Compound & Functional & Remark & Work of separation W_sep without relaxation [J/m2] \\
\hline
crystalline W3MoC4 on top of a-Al2O3, interfacial oxygen 7 nm⁻² & ML-r²SCAN & a learned potential made the glass & 1.74 \\
Sb3Rh on top of a-ZrO2 & ML-r²SCAN & a learned potential made the glass & 0.22 \\
TaTl on top of a-HfSiO4 & ML-r²SCAN & a learned potential made the glass & 0.33 \\
largely disordered Re3Y on top of a-ZrO2, interfacial oxygen 2 nm⁻² & ML-r²SCAN & a learned potential made the glass & 4.29 \\
InPt on top of a-ZrO2 & ML-r²SCAN & a learned potential made the glass & 0.88 \\
Sr3Sb on top of a-Al2O3 & ML-r²SCAN & a learned potential made the glass & 2.39 \\
crystalline Cd3Ti on top of a-Al2O3 & ML-r²SCAN & a learned potential made the glass & 1.51 \\
crystalline MoNbC2 on top of a-ZrO2, interfacial oxygen 7 nm⁻² & ML-r²SCAN & a learned potential made the glass & 2.67 \\
crystalline NbZrN2 on top of a-SiO2 & ML-r²SCAN & a learned potential made the glass & 0.79 \\
largely disordered LaRu on top of a-Al2O3 & ML-r²SCAN & a learned potential made the glass & 3.23 \\
crystalline ReZrN2 on top of a-Al2O3, interfacial oxygen 7 nm⁻² & ML-r²SCAN & a learned potential made the glass & 3.53 \\
CaTa on amorphous ZrO2 & ML-r²SCAN & a learned potential made the glass & 3.24 \\
crystalline Pd3Al on top of a-ZrO2, interfacial oxygen 2 nm⁻² & ML-r²SCAN & a learned potential made the glass & 2.60 \\
Co3Au on top of a-HfO2 & ML-r²SCAN & a learned potential made the glass & 1.08 \\
crystalline W3BaN4 on top of a-ZrO2, interfacial oxygen 2 nm⁻² & ML-r²SCAN & a learned potential made the glass & 2.92 \\
Ni3Cr on amorphous ZrO2 & ML-r²SCAN & a learned potential made the glass & 2.18 \\